Machine-learning estimates, not calculations

a film of Zr (0001) (P63/mmc) on NbB2 (0001) (P6/mmm) was studied in ML-r2SCAN+rVV10, where its W_sep equals 7.63 J m⁻².

a film of NbIr3 (111) (Pm-3m) on NaCl (100) (Fm-3m) was studied in ML-r2SCAN+rVV10 (remark: this method failed a lab check: work of separation), where its W_sep equals 0.47 J m⁻².

Within ML-r2SCAN+rVV10, a film of Co2AlSi2 (11-20) (P-3m1) on CrB (010) (Cmcm) is found to have a W_sep of 4.11 J m⁻².

Within ML-r2SCAN+rVV10, a film of TiAl (110) (P4/mmm) on MgS (100) (Fm-3m) (remark: this method failed a lab check: work of separation) is found to have a W_sep of 0.82 J m⁻².

W(110) on MgF2(110) (rutile structure) was studied in ML-r2SCAN+rVV10 (remark: this method failed a lab check: a work of adhesion's change between two substrates), where its W_sep equals 0.78 J m⁻².

Within ML-r2SCAN+rVV10, a film of ThOTe (001) (P4/nmm) on AgCuS (010) (Cmcm) is found to have a W_sep of 0.47 J m⁻².

a film of Nb3Te (111) (Pm-3n) on Tm2O2S (0001) (P-3m1) was studied in ML-r2SCAN+rVV10 (remark: this method failed a lab check: work of separation), where its W_sep equals 2.28 J m⁻².

Within ML-r2SCAN+rVV10, a Ca (001)/baddeleyite-type ZrO2 (111) stack (remark: this method failed a lab check: a work of adhesion's change between two substrates) is found to have a W_sep of 1.13 J m⁻².